Wherever a method is named below, the value is a machine-learned estimate of what it would give, not a calculation or measurement. Some random noise has been added.

Next is substitutional Ge on the Si site at the Si(111) face beneath a layer of TaNi2 (remark: an idealized interface), where ML-estimated r2SCAN puts the segregation energy per dopant atom at -0.16 eV.
With ML-estimated r2SCAN, the bulk-to-interface transfer energy (dopant energy at the best interface site minus that in the semiconductor) for a single Cu interstitial located at the Si(111)/Ca boundary (remark: an idealized interface) is -1.9 eV.
Property: segregation energy (dopant energy at the best interface site minus that inside the semiconductor); system: an interstitial Ru atom in the interfacial region of Cd/Ge(001) (remark: an idealized interface); ML-estimated r2SCAN value: -1.7 eV.
The ML-estimated r2SCAN segregation energy for an interstitial Pt atom at an interface site in the amorphous La2O3/Si(001) stack (remark: an idealized interface; a learned potential made the glass) is 0.0 eV.
For the interfacial segregation energy (energy at the preferred interface site, taking the semiconductor interior as zero) of the Pd_i defect at the buried interface of VSi2-covered Ge(001) (remark: an idealized interface), ML-estimated r2SCAN yields -2.4 eV.
The predicted segregation energy (minimum dopant energy over interface sites minus its energy within the semiconductor) for an interface between LaGa2 and Si(001) containing an interstitial Au atom (remark: an idealized interface), using ML-estimated r2SCAN, is -3.00 eV.
If you need the segregation energy (energy change on moving the dopant from inside the semiconductor to its most stable interface site) for the S interstitial at the junction of Mo and SiGe(110) (remark: an idealized interface), ML-estimated r2SCAN gives -3.8 eV.
In the case of TiC on Si(111) with Sb occupying one Si site at the interface (remark: an idealized interface), the interface segregation energy (referenced to the dopant inside the semiconductor, negative if the best interface site attracts it) from ML-estimated r2SCAN is about -1.4 eV.
The ML-estimated r2SCAN functional places the interface segregation energy (referenced to the dopant inside the semiconductor, negative if the best interface site attracts it) for an interface between Sb (arsenic type) and Si(110) containing the Se_Si substitutional defect (remark: an idealized interface) at -1.3 eV.
When interstitial Sc at the junction of Zr5Ge3 and Si(111) (remark: an idealized interface) is treated with ML-estimated r2SCAN, the bulk-to-interface transfer energy (dopant energy at the best interface site minus that in the semiconductor) is about -2.35 eV.
The ML-estimated r2SCAN prediction for the best-site segregation energy (interface minus semiconductor interior) of an interstitial O atom in the interfacial region of ZrSi/Ge(001) (remark: an idealized interface) is about -2.2 eV.
For the Ta_i defect at the Si(110) face beneath a layer of EuSi2 (ThSi2 type) (remark: an idealized interface), we find the ML-estimated r2SCAN interfacial segregation energy (energy at the preferred interface site, taking the semiconductor interior as zero) to be about -3.28 eV.
For the interfacial segregation energy (energy at the preferred interface site, taking the semiconductor interior as zero) of one C atom in place of a host Si atom at the buried interface of Nb5Si3 (relaxed from COD 1528784)-covered SiGe(001) (remark: an idealized interface), ML-estimated r2SCAN yields -2.17 eV.
